Surrogate-model predictions

I4/mcm Fe2B(211) on R-3 ZnSnF6(11-20)
functional: ML-estimated r2SCAN+rVV10
remark: this method failed a lab check: work of separation
W_sep: 1 J m⁻²

HoTl(110) covered by PdCoO2(0001)
functional: ML-estimated r2SCAN+rVV10
W_sep: 4.7 J m⁻²

AlN(11-20) covered by PrPt2(111)
functional: ML-estimated r2SCAN+rVV10
remark: this method failed a lab check: work of separation
W_sep: 2.3 J m⁻²

HfN(100) covered by Mo(110)
functional: ML-estimated r2SCAN+rVV10
W_sep: 3.6 J m⁻²

Fm-3m Ir(110) on Fm-3m Rb2Te(111)
functional: ML-estimated r2SCAN+rVV10
remark: this method failed a lab check: work of separation
W_sep: 1.1 J m⁻²

Fm-3m Ag(110) on Pmmn Cu3Al(021)
functional: ML-estimated r2SCAN+rVV10
W_sep: 2.6 J m⁻²

NiAl(110) covered by YAg(110)
functional: ML-estimated r2SCAN+rVV10
W_sep: 2.6 J m⁻²

Rb2O(111) covered by SrHg(111)
functional: ML-estimated r2SCAN+rVV10
remark: this method failed a lab check: work of separation
W_sep: 0.6 J m⁻²

Ge(110) covered by Li(110)
functional: ML-estimated r2SCAN+rVV10
remark: this method failed a lab check: work of separation
W_sep: 2.2 J m⁻²

BaCl2(100) covered by NbSi2(10-10)
functional: ML-estimated r2SCAN+rVV10
remark: this method failed a lab check: work of separation
W_sep: 0.8 J m⁻²

Sr-ended orthorhombic perovskite-type SrZrO3(101)/Tl(0001) interface
functional: ML-estimated r2SCAN+rVV10
remark: this method failed a lab check: a work of adhesion's change between two substrates
W_sep: 0.6 J m⁻²

Zn2V2O7(110) covered by Nb(110)
functional: ML-estimated r2SCAN+rVV10
remark: this method failed a lab check: work of separation
W_sep: 2.9 J m⁻²

Fe(110) covered by Ti2InN(10-10)
functional: ML-estimated r2SCAN+rVV10
W_sep: 2.5 J m⁻²

Pm-3n Mo3Ge(111) on I41/amd YPO4(100)
functional: ML-estimated r2SCAN+rVV10
remark: this method failed a lab check: work of separation
W_sep: 1.2 J m⁻²

NaNO3(10-14) covered by ScSb(100)
functional: ML-estimated r2SCAN+rVV10
remark: this method failed a lab check: work of separation
W_sep: 0.4 J m⁻²

WSe2(0001) covered by Cr3C2(101)
functional: ML-estimated r2SCAN+rVV10
remark: this method failed a lab check: work of separation
W_sep: 0.9 J m⁻²

AlTaO4(010) covered by SnO2(110)
functional: ML-estimated r2SCAN+rVV10
W_sep: 1.1 J m⁻²

c-BN(100) covered by Cs2PtC2(11-20)
functional: ML-estimated r2SCAN+rVV10
W_sep: 1.3 J m⁻²

Pt(110) covered by VRh3(110)
functional: ML-estimated r2SCAN+rVV10
W_sep: 6.1 J m⁻²

CdP2(100) covered by LaRh2(100)
functional: ML-estimated r2SCAN+rVV10
remark: this method failed a lab check: work of separation
W_sep: 2.3 J m⁻²

ScAl3N4(010) [wurtzite (11-20)] covered by Sr3V2O8(0001)
functional: ML-estimated r2SCAN+rVV10
W_sep: 1.2 J m⁻²

Si(100) covered by LaRh(001)
functional: ML-estimated r2SCAN+rVV10
remark: this method failed a lab check: work of separation
W_sep: 3.1 J m⁻²

P-3m1 TiSe2(0001) on Pnma ZrGe(001)
functional: ML-estimated r2SCAN+rVV10
W_sep: 1 J m⁻²

HfSi(210) covered by fcc Co(110)
functional: ML-estimated r2SCAN+rVV10
W_sep: 4 J m⁻²

P-6m2 MoP(10-11) on Fm-3m Ag(100)
functional: ML-estimated r2SCAN+rVV10
W_sep: 2.4 J m⁻²

AlAs(111)B covered by PtTe2(0001)
functional: ML-estimated r2SCAN+rVV10
remark: this method failed a lab check: work of separation
W_sep: 0.7 J m⁻²

Sr3V2O8(0001) covered by PbClF(001)
functional: ML-estimated r2SCAN+rVV10
W_sep: 0.3 J m⁻²

Nb3Ge(100) covered by Sr(0001)
functional: ML-estimated r2SCAN+rVV10
W_sep: 1.9 J m⁻²

hexagonal GaN(10-10) covered by SrO2(001)
functional: ML-estimated r2SCAN+rVV10
W_sep: 0.7 J m⁻²

Pd2Ge(11-21) covered by Pd2Si(11-21)
functional: ML-estimated r2SCAN+rVV10
W_sep: 3.1 J m⁻²

P42/mnm GeO2(110) on Pnma BiCuS2(001)
functional: ML-estimated r2SCAN+rVV10
W_sep: 0.7 J m⁻²

Fe2B(101) covered by Ru5Si3(010)
functional: ML-estimated r2SCAN+rVV10
W_sep: 4.1 J m⁻²